ML-DFT-r2SCAN predicts that hexagonal Y₂CoPt₃Ge₄ (P6̄m2, #187) has a permittivity at 633 nm (ε2) of 15.1.

ML-DFT-r2SCAN gives Mg14Zr6Os10C5 (I4mm) a permittivity at 633 nm (ε2) of 19.0.

ML-DFT-r2SCAN predicts that monoclinic Mg₃Rh₃CuZn₂ (C2/m, #12) has a permittivity at 633 nm (ε2) of 16.3.

ML-DFT-r2SCAN gives tetragonal TiZr₉Bi₂ (P4/mmm, #123) a permittivity at 633 nm (ε2) of 22.1.

ML-DFT-r2SCAN predicts that tetragonal Mn₂B₁₈P₂W₅ (I4̄2m, #121) has a permittivity at 633 nm (ε2) of 19.3.

ML-DFT-r2SCAN gives hexagonal TbNi₃CuB (P6/mmm, #191) a permittivity at 633 nm (ε2) of 20.0.

ML-r²SCAN+rVV10 predicts that trigonal BaMnP₂Se₈ (P3̄, #147) has a permittivity at 633 nm (ε2) of 7.3.

ML-DFT-r2SCAN gives orthorhombic SrZn₂F₇ (Cmmm, #65) a permittivity at 633 nm (ε2) of 0.9.

ML-DFT-r2SCAN predicts that orthorhombic Y₂Hf₇Sc₁₄CuGe₁₁ (Fmm2, #42) has a permittivity at 633 nm (ε2) of 17.5.

ML-DFT-r2SCAN gives Ru2MnZn (Amm2) a permittivity at 633 nm (ε2) of 36.1.

ML-r²SCAN+rVV10 predicts that monoclinic SnGeSe₄ (P2/m, #10) has a permittivity at 633 nm (ε2) of 5.2.

ML-DFT-r2SCAN predicts that orthorhombic SrEu₅Sn₃S₁₃ (Fmmm, #69) has a permittivity at 633 nm (ε2) of 1.2.

ML-DFT-r2SCAN gives Y3Mg2Cu3 (Cmcm) a permittivity at 633 nm (ε2) of 12.8.

ML-DFT-r2SCAN gives cubic NbFe₇ (Fm3̄m, #225) a permittivity at 633 nm (ε2) of 27.0.

ML-DFT-r2SCAN gives triclinic Zr₃Pd₂ZnIn₃ (P1, #1) a permittivity at 633 nm (ε2) of 22.8.

ML-DFT-r2SCAN gives cubic Lu₃TlCo (Pm3̄m, #221) a permittivity at 633 nm (ε2) of 19.1.

ML-DFT-r2SCAN gives ScTaPt6 (P4/mmm) a permittivity at 633 nm (ε2) of 34.0.

ML-DFT-r2SCAN gives cubic NbMoPd₄ (F4̄3m, #216) a permittivity at 633 nm (ε2) of 30.8.

ML-DFT-r2SCAN predicts that Ba2Pt4SnLa3 (I4/mmm) has a permittivity at 633 nm (ε2) of 12.3.

ML-DFT-r2SCAN predicts that cubic Mn₃CoN (Pm3̄m, #221) has a permittivity at 633 nm (ε2) of 19.6.

ML-DFT-r2SCAN gives orthorhombic Mg₄Sc₃Al (Pmm2, #25) a permittivity at 633 nm (ε2) of 17.5.

ML-DFT-r2SCAN predicts that tetragonal Hf₂Ti₂Bi₂BW (P4/nbm, #125) has a permittivity at 633 nm (ε2) of 21.6.

ML-DFT-r2SCAN predicts that tetragonal ScPt₃Zn₂ (P4/mmm, #123) has a permittivity at 633 nm (ε2) of 19.6.

ML-DFT-r2SCAN predicts that hexagonal AgCo₃Te₂ (P6/mmm, #191) has a permittivity at 633 nm (ε2) of 18.6.